1. tetragonal Cd2SrY2 in P4/mbm: ML-r²SCAN formation energy -0.24 eV atom⁻¹
2. tetragonal Pd20Ga9Sm6La2 (114) in I4/mmm: ML-r²SCAN surface energy 1.24 J/m²